In(101) on LiTaO3(10−10) (lithium niobate structure)
functional: ML-r²SCAN+rVV10 with HSE06 band edges
electron barrier: 1.00 eV

RbHoHgTe$_3$ (Cmcm), Rb vacancy defect
functional: ML-HSE06
remark: further charges may be stable; 4f levels left out
transition level above valence band (0/-1): 0.00 eV

YPdSn (Pnma), neutral Pd vacancy, Pd-rich
functional: ML-r²SCAN
defect formation energy: 2.09 eV

Ba$_2$La$_2$MnWSe$_9$ (I4/mcm)
functional: ML-r²SCAN+rVV10
shear modulus: 23.6 GPa

Nb8Au7Bi (P4/mmm)
functional: ML-r²SCAN
bulk modulus: 157 GPa

Fe$_4$Ni$_3$PdGa$_{16}$ (P4/mmm)
functional: ML-r²SCAN, quasi-harmonic to first order
mean linear thermal expansion at 300 K by r2SCAN: 14.1 10⁻⁶/K

MgTa$_4$V$_5$O$_{21}$ (P-1)
functional: ML-r²SCAN+U
remark: without LO-TO splitting
top optical phonon: 916 cm-1

amorphous Fe71B15Ta14
functional: ML-r²SCAN
remark: a learned potential made the glass; the modulus is about 15% above a fully relaxed glass's
Young's modulus: 165 GPa